Please note that all values here are machine-learned estimates of the indicated method's results, not actual calculations or measurements. Some random noise has been added.

Estimated r2SCAN puts the best-site segregation energy (interface minus semiconductor interior) for a substitutional Zn atom located at the Ge(001)/Cr (bcc) boundary (remark: an idealized interface) at -0.63 eV.
Q: What is the estimated HSE06 neutral binding energy (referenced to the two isolated neutral defects, positive if pairing is favoured) for Pd at an interstitial site immediately neighbouring a single N atom replacing Ge in germanium? A: 1.10 eV.
Note that the estimated HSE06 association energy (energy released on pairing, with all species neutral) for the nearest-neighbour pair of an extra Fe atom between lattice sites and interstitial Sc in monoclinic ZrO2 is -0.10 eV.
The estimated r2SCAN prediction for the energy of segregation (dopant at the optimal interface site minus dopant in the semiconductor) of the Zn/Si(001) interface with a single In atom replacing Si (remark: an idealized interface) is about -1.69 eV.
Checked the estimated HSE06 pair binding energy (neutral charge states, negative if unbound) for the S_i defect and an extra vanadium atom between lattice sites side by side in HfSiO4 (I41/amd) and got about 4.6 eV.
Question: For Al on Ge(001) with substitutional C on the Ge site at the interface (remark: an idealized interface), what is the bulk-to-interface segregation energy in estimated r2SCAN? Answer: -1.4 eV.
For substitutional B at an interface site in the amorphous Al0.6Nd0.4O1.5/Si(001) stack (remark: an idealized interface; a learned potential made the glass), estimated r2SCAN gives the segregation energy per dopant atom as -0.4 eV.
